Estimated by a model fitted to DFT

Within estimated r2SCAN+rVV10, a W5Si3-type V₅Si₃(101)/tetragonal W₂B(211) junction is found to have a work of separation of 4.98 J/m². Within estimated r2SCAN+rVV10, a CrSi2-type NbGe₂(0001)/hexagonal C(0001) junction is found to have a work of separation of 0.54 J/m². a hexagonal PtSn(101̄0)/rhombohedral Ni₃S₂(101̄1) junction was studied in estimated r2SCAN+rVV10, where its work of separation equals 1.21 J/m². a cubic SrTl(110)/tetragonal Nb₃Si₂(110) junction was studied in estimated r2SCAN+rVV10, where its work of separation equals 2.51 J/m². P63/mmc Ti2InN(0001) on Pnma NiGe(001) was studied in estimated r2SCAN+rVV10, where its work of separation equals 3.96 J/m². Within estimated r2SCAN+rVV10, a cubic TaC(100)/rhombohedral SmSI(0001) junction (remark: this method failed a lab check: work of separation) is found to have a work of separation of 0.43 J/m². Within estimated r2SCAN+rVV10, I4/mmm Gd2BiO2(103) on Cmcm Sr2Ta2O7(010) (remark: this method failed a lab check: work of separation) is found to have a work of separation of 0.89 J/m². Within estimated r2SCAN+rVV10, a FeB-type TiB(101)/tetragonal Cr₅B₃(101) junction is found to have a work of separation of 5.23 J/m². an orthorhombic Cu₂SnTe₃(010)/wurtzite-derived Mg₂PN₃(100) junction was studied in estimated r2SCAN+rVV10 (remark: this method failed a lab check: work of separation), where its work of separation equals 0.51 J/m². Within estimated r2SCAN+rVV10, I4/mmm Pt2Si(101) on Cmcm Nb2B3(010) is found to have a work of separation of 4.02 J/m². a cubic AlP(110)/cubic CeO₂(110) junction was studied in estimated r2SCAN+rVV10, where its work of separation equals 2.04 J/m². Within estimated r2SCAN+rVV10, a hexagonal BaAg₅(0001)/cubic YPd₃(100) junction is found to have a work of separation of 2.74 J/m². a hexagonal YCu₅(0001)/orthorhombic CuTe(001) junction was studied in estimated r2SCAN+rVV10, where its work of separation equals 1.44 J/m². an orthorhombic ScGe₂(010)/cubic ZnTe(110) junction was studied in estimated r2SCAN+rVV10 (remark: this method failed a lab check: work of separation), where its work of separation equals 0.97 J/m². Pm-3m TbHg(111) on P63/mmc InSe(0001) was studied in estimated r2SCAN+rVV10 (remark: this method failed a lab check: work of separation), where its work of separation equals 1.92 J/m². a H-phase Ti₂AlN(0001)/cubic TiIr₃(111) junction was studied in estimated r2SCAN+rVV10, where its work of separation equals 5.92 J/m².